Compound & Symmetry & Case & Theory & Result \\
\hline
cesium cadmium chloride CsCdCl$_3$ & P6$_3$/mmc & at 300 K & ML-r²SCAN+U & isochoric heat capacity Cv 1.35 MJ/(m³ K) \\
intermetallic Sc$_2$TiZn$_4$Fe & C2/m & - & ML-DFT (r2SCAN) & Pugh ratio (K/G) 2.47 \\
Rb$_3$BaVCo$_2$PdSe$_8$ & Pmna & - & ML-r²SCAN+rVV10 shifted to the HSE06 gap & refractive index in the long-wavelength limit 2.62 \\
triclinic lithium calcium manganese chloride (Li2CaMnCl8) & #2 & - & ML-r²SCAN+U+rVV10 shifted to the HSE06 gap & long-wavelength refractive-index anisotropy 0.149 \\